Machine-learning estimates, not calculations

compound  case  functional  result
zinc-blende ZnTe  Sn_Zn bound to a nearest-neighbour Zn vacancy in the -2 charge state  ML-predicted HSE06  energy barrier for diffusion (excluding formation) 1.5 eV
TiO2  Al(i) in charge state +1, anatase  surrogate r2SCAN  kinetic barrier to long-range diffusion 1.17 eV